Surrogate-model predictions

P63/mmc Be(0001) on Pa-3 FeS2(100) | ML-estimated r2SCAN+rVV10 (remark: this method failed a lab check: work of separation) | work per unit area to separate the interface into two free surfaces: 1.33 J/m^2
P63/mmc CuScO2(11-20) on Fd-3m MgAl2O4(100) | ML-estimated r2SCAN+rVV10 | work per unit area to separate the interface into two free surfaces: 2.43 J/m^2